Machine-learning estimates, not calculations

Crystal & Functional & Remark & Result \\
\hline
CaAg(001)/BiFeO₃(11-20) interface & surrogate r2SCAN+rVV10 & this method failed a lab check: work of separation & work per unit area to separate the interface into two free surfaces 2.28 J m-2 \\
CoAl(110)/rock salt-structured LiCl(001) & surrogate r2SCAN+rVV10 & this method failed a lab check: a work of adhesion's change between two substrates & reversible work per unit area to separate the interface into two free surfaces 0.29 J m-2 \\
P-3m1 PtSe2(0001) on P63/mmc K3As(0001) & surrogate r2SCAN+rVV10 & this method failed a lab check: work of separation & work per unit area to separate the interface into two free surfaces 0.56 J m-2 \\
NaH(100)/RuAl₂(001) interface & surrogate r2SCAN+rVV10 & - & work per unit area to separate the interface into two free surfaces 1.03 J m-2 \\
PdSb₂(111)/WB₂(0001) interface & surrogate r2SCAN+rVV10 & - & work per unit area to separate the interface into two free surfaces 3.15 J m-2 \\
ScGe₂(010)/Au(110) interface & surrogate r2SCAN+rVV10 & - & work per unit area to separate the interface into two free surfaces 2.62 J m-2 \\
Pd(100)/SrZnF₄(001) interface & surrogate r2SCAN+rVV10 & this method failed a lab check: work of separation & work per unit area to separate the interface into two free surfaces 0.59 J m-2 \\
Na₂O(111)/CeO₂(111) interface & surrogate r2SCAN+rVV10 & - & work per unit area to separate the interface into two free surfaces 0.92 J m-2 \\
tetragonal YSi₂(001)/Ni₃P(110) interface & surrogate r2SCAN+rVV10 & - & work per unit area to separate the interface into two free surfaces 2.88 J m-2 \\
B₁₃C₂(0001)/NdOBr(001) interface & surrogate r2SCAN+rVV10 & this method failed a lab check: work of separation & work per unit area to separate the interface into two free surfaces 0.43 J m-2 \\
Pnma PdGe(011) on Pmmn RuB2(001) & surrogate r2SCAN+rVV10 & - & work per unit area to separate the interface into two free surfaces 2.66 J m-2 \\
Cs₂PbCl₆(110)/CsS(101) interface & surrogate r2SCAN+rVV10 & - & work per unit area to separate the interface into two free surfaces 0.42 J m-2 \\
Ce(001)/wolframite-structured ZnWO₄(010) & surrogate r2SCAN+rVV10 & this method failed a lab check: a work of adhesion's change between two substrates & reversible work per unit area to separate the interface into two free surfaces 2.37 J m-2 \\
FeB(210)/CrB₄(101) interface & surrogate r2SCAN+rVV10 & - & work per unit area to separate the interface into two free surfaces 3.64 J m-2 \\
P-3m1 CaI2(0001) on Cmc21 ZrGeTe4(010) & surrogate r2SCAN+rVV10 & - & work per unit area to separate the interface into two free surfaces 0.15 J m-2 \\
CoAl(110)/zircon-structured YVO₄(110) & surrogate r2SCAN+rVV10 & this method failed a lab check: a work of adhesion's change between two substrates & reversible work per unit area to separate the interface into two free surfaces 1.17 J m-2 \\
TaIr₃(100)/PdSi(111) interface & surrogate r2SCAN+rVV10 & - & work per unit area to separate the interface into two free surfaces 4.83 J m-2 \\
MnAl(201)/CaHBr(001) interface & surrogate r2SCAN+rVV10 & this method failed a lab check: work of separation & work per unit area to separate the interface into two free surfaces 0.33 J m-2 \\
HoTl(111)/Pb(111) interface & surrogate r2SCAN+rVV10 & - & work per unit area to separate the interface into two free surfaces 1.44 J m-2 \\
Fe₃O₄(110)/AlO₂H(100) interface & surrogate r2SCAN+rVV10 & this method failed a lab check: work of separation & work per unit area to separate the interface into two free surfaces 1.72 J m-2 \\
YB₁₂(111)/BaI₂(001) interface & surrogate r2SCAN+rVV10 & this method failed a lab check: work of separation & work per unit area to separate the interface into two free surfaces 0.43 J m-2 \\
monoclinic MoO₂(100)/TiSi₂(001) (Fddd) interface & surrogate r2SCAN+rVV10 & - & work per unit area to separate the interface into two free surfaces 2.39 J m-2 \\
LaH₂(110)/Ta₂B(001) interface & surrogate r2SCAN+rVV10 & - & work per unit area to separate the interface into two free surfaces 1.75 J m-2 \\
NiAl(110)/rutile-structured SnO₂(101) & surrogate r2SCAN+rVV10 & this method failed a lab check: a work of adhesion's change between two substrates & reversible work per unit area to separate the interface into two free surfaces 2.46 J m-2 \\
monoclinic HfO₂(10-1)/CuInS₂(101) interface & surrogate r2SCAN+rVV10 & - & work per unit area to separate the interface into two free surfaces 1.16 J m-2 \\
TaS₂(0001)/B₁₃C₂(0001) interface & surrogate r2SCAN+rVV10 & - & work per unit area to separate the interface into two free surfaces 2.31 J m-2 \\
CuAu₃(100)/Cd(10-11) interface & surrogate r2SCAN+rVV10 & - & work per unit area to separate the interface into two free surfaces 2.42 J m-2 \\
P21/m V2O5(001) on Fd-3m ZnRh2O4(100) & surrogate r2SCAN+rVV10 & - & work per unit area to separate the interface into two free surfaces 0.83 J m-2 \\
Ce(001) on LaOCl(001) (matlockite structure) & surrogate r2SCAN+rVV10 & this method failed a lab check: a work of adhesion's change between two substrates & reversible work per unit area to separate the interface into two free surfaces 0.77 J m-2 \\
InN(11-20)/Ba₂SnO₄(001) interface & surrogate r2SCAN+rVV10 & - & work per unit area to separate the interface into two free surfaces 1.59 J m-2 \\
TiRu(110)/BeO(10-10) interface & surrogate r2SCAN+rVV10 & this method failed a lab check: work of separation & work per unit area to separate the interface into two free surfaces 2.03 J m-2 \\
Pm-3m NbO(100) on I4/mmm Cs2HgO2(001) & surrogate r2SCAN+rVV10 & this method failed a lab check: work of separation & work per unit area to separate the interface into two free surfaces 1.88 J m-2 \\